Estimated by a model fitted to DFT

{"formula": "P-31m PbSb2O6(10-12)/Pnna GeAsSe(001) stack", "xc": "ML-predicted r²SCAN+rVV10", "work of separation per unit area [J/m2]": 0.4}
{"formula": "Pnma Ni2Ge(100)/F-43m ZnTe(110) stack", "xc": "ML-predicted r²SCAN+rVV10", "remark": "this method failed a lab check: work of separation", "work of separation per unit area [J/m2]": 1}
{"formula": "P-6m2 WN(10-12)/Fm-3m Ir(111) stack", "xc": "ML-predicted r²SCAN+rVV10", "work of separation per unit area [J/m2]": 5.43}
{"formula": "Pnma ZrPtGe(100)/Pnma NdScO3(101) stack", "xc": "ML-predicted r²SCAN+rVV10", "remark": "this method failed a lab check: work of separation", "work of separation per unit area [J/m2]": 2.43}
{"formula": "Im-3m V(100)/Fm-3m TbN(100) stack", "xc": "ML-predicted r²SCAN+rVV10", "remark": "this method failed a lab check: work of separation", "work of separation per unit area [J/m2]": 2.9}
{"formula": "Ama2 Sr2SnS4(010)/Fd-3m ZnAl2S4(110) stack", "xc": "ML-predicted r²SCAN+rVV10", "work of separation per unit area [J/m2]": 0.79}
{"formula": "P6_3/mmc Dy(0001)/F-43m GaP(110) stack", "xc": "ML-predicted r²SCAN+rVV10", "remark": "this method failed a lab check: work of separation", "work of separation per unit area [J/m2]": 2.52}
{"formula": "Cu3Au(111)/Mo2C(110) interface", "xc": "ML-predicted r²SCAN+rVV10", "remark": "this method has passed no lab check, and failed one on pairs that react", "interface separation energy [J/m2]": 3.27}
{"formula": "I4/mcm Fe2B(101) on Pm-3m BaMoO3(100)", "xc": "ML-predicted r²SCAN+rVV10", "work of separation per unit area [J/m2]": 2.59}
{"formula": "P4/mmm MnIr(110)/Pnma HfSi(001) stack", "xc": "ML-predicted r²SCAN+rVV10", "work of separation per unit area [J/m2]": 4.34}
{"formula": "Pm-3m CoAl(110)/P4_12_12 Ti5Si4(001) stack", "xc": "ML-predicted r²SCAN+rVV10", "work of separation per unit area [J/m2]": 3.33}
{"formula": "Sb(0001)/NbO(110) interface", "xc": "ML-predicted r²SCAN+rVV10", "remark": "this method has passed no lab check, and failed one on pairs that react", "interface separation energy [J/m2]": 1.8}
{"formula": "P6/mmm TiB2(10-11)/R-3m SrSn2As2(0001) stack", "xc": "ML-predicted r²SCAN+rVV10", "work of separation per unit area [J/m2]": 1.09}
{"formula": "P4_12_12 Ti5Si4(101)/Cmcm VB(010) stack", "xc": "ML-predicted r²SCAN+rVV10", "work of separation per unit area [J/m2]": 4.83}
{"formula": "Fm-3m Na2S(111)/F-43m BP(110) stack", "xc": "ML-predicted r²SCAN+rVV10", "work of separation per unit area [J/m2]": 0.38}
{"formula": "Li(110)/W-terminated W2B(001) interface", "xc": "ML-predicted r²SCAN+rVV10", "remark": "this method has passed no lab check, and failed one on pairs that react", "interface separation energy [J/m2]": 2.5}
{"formula": "Pm-3m PdCu3(111)/R-3m Sb2Te3(0001) stack", "xc": "ML-predicted r²SCAN+rVV10", "remark": "this method failed a lab check: work of separation", "work of separation per unit area [J/m2]": 1.16}
{"formula": "P6_3/mmc ZrNi3(10-10)/I-42m Ag2ZnSnS4(001) stack", "xc": "ML-predicted r²SCAN+rVV10", "remark": "this method failed a lab check: work of separation", "work of separation per unit area [J/m2]": 2.2}
{"formula": "Pnma PtSi(101)/Im-3m Nb(100) stack", "xc": "ML-predicted r²SCAN+rVV10", "work of separation per unit area [J/m2]": 4.03}
{"formula": "Pmmn Cu3Sn(001) on P21/c Ca3WO6(001)", "xc": "ML-predicted r²SCAN+rVV10", "remark": "this method failed a lab check: work of separation", "work of separation per unit area [J/m2]": 0.92}
{"formula": "I4/mmm K2MgH4(001)/P4_2/nmc HfO2(001) stack", "xc": "ML-predicted r²SCAN+rVV10", "work of separation per unit area [J/m2]": 0.4}
{"formula": "Pm-3m NdCd(110)/P-3m1 MgBr2(0001) stack", "xc": "ML-predicted r²SCAN+rVV10", "remark": "this method failed a lab check: work of separation", "work of separation per unit area [J/m2]": 0.32}
{"formula": "Pm-3m HfRu(110)/Pnnm PtGe2(101) stack", "xc": "ML-predicted r²SCAN+rVV10", "work of separation per unit area [J/m2]": 3.44}
{"formula": "Bi(0001) on HfC(001) (rock salt structure)", "xc": "ML-predicted r²SCAN+rVV10", "remark": "this method has passed no lab check, and failed one on pairs that react", "interface separation energy [J/m2]": 0.75}
{"formula": "I-42m V3S(101) on Pm-3m NdZn(111)", "xc": "ML-predicted r²SCAN+rVV10", "work of separation per unit area [J/m2]": 2.82}
{"formula": "R-3c RhF3(01-12) on R-3m MgB9N(0001)", "xc": "ML-predicted r²SCAN+rVV10", "work of separation per unit area [J/m2]": 2.73}
{"formula": "Y(0001)/NiGe(111) interface", "xc": "ML-predicted r²SCAN+rVV10", "remark": "this method has passed no lab check, and failed one on pairs that react", "interface separation energy [J/m2]": 3.14}
{"formula": "Pm-3m Pd3Sn(100)/Pm-3m K3OI(100) stack", "xc": "ML-predicted r²SCAN+rVV10", "remark": "this method failed a lab check: work of separation", "work of separation per unit area [J/m2]": 1.25}
{"formula": "Fm-3m SrSe(100)/F-43m CdSe(100) stack", "xc": "ML-predicted r²SCAN+rVV10", "work of separation per unit area [J/m2]": 0.69}
{"formula": "Im-3m Li(110) on P3121 IrGe4(10-10)", "xc": "ML-predicted r²SCAN+rVV10", "work of separation per unit area [J/m2]": 2.16}
{"formula": "AgMg(110)/Al-terminated V2AlC(0001) interface", "xc": "ML-predicted r²SCAN+rVV10", "remark": "this method has passed no lab check, and failed one on pairs that react", "interface separation energy [J/m2]": 2.38}
{"formula": "Pnma Ru2Si(001)/P-4m2 Ga2AsP(001) [zincblende (100)] stack", "xc": "ML-predicted r²SCAN+rVV10", "remark": "this method failed a lab check: work of separation", "work of separation per unit area [J/m2]": 2.25}